# A fitted model's guesses for materials that may not exist (not simulated directly)

formula; functional; remark; Schottky barrier to the conduction band [eV]
TiPt8/AlN(10-10); ML-r2SCAN with HSE06 band edges; this method failed a lab check; 3.07